Machine-learning estimates, not calculations

ML-predicted r2SCAN+rVV10 predicts that Pnma MoGe2(001) on Fm-3m Pt(110) has an interfacial work of separation of 4.23 J/m2.

ML-predicted r2SCAN+rVV10 predicts that C2/c V2Se9(110) on P63/mmc InGaO3(11-20) has an interfacial work of separation of 0.42 J/m2.

ML-predicted r2SCAN+rVV10 predicts that fcc aluminum(111) grown on orthorhombic indium vanadate (010) (remark: this method failed a lab check: work of separation) has an interfacial work of separation of 1.46 J/m2.

ML-predicted r2SCAN+rVV10 predicts that hexagonal scandium diboride (10-11) grown on cubic AuZn(110) has an interfacial work of separation of 2.82 J/m2.